Estimated by a model fitted to DFT

crystal & space group & system & functional & result \\
\hline
Ge & - & In-Te pair (In$_{\mathrm{Ge}}$–Te$_{\mathrm{Ge}}$) & estimated hybrid DFT (HSE06) & E$_{b}$ (positive = bound) for (In$_{\mathrm{Ge}}$-Te$_{\mathrm{Ge}}$)$^{+}$ formed from In$_{\mathrm{Ge}}^{-}$ + Te$_{\mathrm{Ge}}^{2+}$ 0.89 eV \\
2H-MoS$_{2}$ & #194 & Hf-Sn pair (Hf$_{\mathrm{Mo}}$–Sn$_{\mathrm{Mo}}$) & ML-estimated hybrid DFT (HSE06) & E$_{b}$ (positive = bound) for (Hf$_{\mathrm{Mo}}$-Sn$_{\mathrm{Mo}}$)$^{3-}$ formed from Hf$_{\mathrm{Mo}}^{2-}$ + Sn$_{\mathrm{Mo}}^{-}$ -0.61 eV \\
diamond (C) & - & As-Ni pair (As$_{\mathrm{C}}$–Ni$_{\mathrm{i}}$) & ML-estimated hybrid DFT (HSE06) & E$_{b}$ (positive = bound) for (As$_{\mathrm{C}}$-Ni$_{\mathrm{i}}$)$^{2+}$ formed from As$_{\mathrm{C}}^{+}$ + Ni$_{\mathrm{i}}^{+}$ -1.26 eV \\
wurtzite AlN & P63mc & O on N's site next to Zr on Al's site & ML-predicted hybrid DFT (HSE06) & E$_{b}$ (positive = bound) for neutral pair from neutral constituents 1.43 eV \\